- CaLaNi6Pd2B2 (space group P6/mmm): ML-r2SCAN absorptive part of the interband relative permittivity at 3 eV 12.5
- CaZn2Mn2 (space group No. 129): ML-r2SCAN absorptive part of the interband relative permittivity at 3 eV 8.9
- ScAl4Sn2Ge4 (space group No. 121): ML-r2SCAN absorptive part of the interband relative permittivity at 3 eV 21.6
- La3In2 (space group C2/c): ML-r2SCAN absorptive part of the interband relative permittivity at 3 eV 9.1
- Nb20In3Ni (space group I-4m2): ML-r2SCAN absorptive part of the interband relative permittivity at 3 eV 18.4
- RuAg2 (space group No. 139): ML-r2SCAN absorptive part of the interband relative permittivity at 3 eV 12.0
- Sc4Ga3Cu4Os12Au (space group P-3m1): ML-r2SCAN absorptive part of the interband relative permittivity at 3 eV 16.9
- YMn2Au4 (space group I4/mmm): ML-r2SCAN absorptive part of the interband relative permittivity at 3 eV 10.8
- Ag6LaMg (space group No. 38): ML-r2SCAN absorptive part of the interband relative permittivity at 3 eV 5.76
- SbHfSe (space group C2/m): ML-r2SCAN+rVV10 absorptive part of the interband relative permittivity at 3 eV 10.0
- Y2Ni2Al3 (space group No. 12): ML-r2SCAN absorptive part of the interband relative permittivity at 3 eV 11.4
- La5Ir19P12 (space group No. 189): ML-r2SCAN absorptive part of the interband relative permittivity at 3 eV 17.2
- SrAl3Rh (space group No. 221): ML-r2SCAN absorptive part of the interband relative permittivity at 3 eV 17.1
- CaSr2Ni4Al2 (space group No. 28): ML-r2SCAN absorptive part of the interband relative permittivity at 3 eV 8.2
- Ni4Pd4Pt2Rh (space group No. 12): ML-r2SCAN absorptive part of the interband relative permittivity at 3 eV 11.6
- SrCa2Pd2 (space group Cmc21): ML-r2SCAN absorptive part of the interband relative permittivity at 3 eV 6.00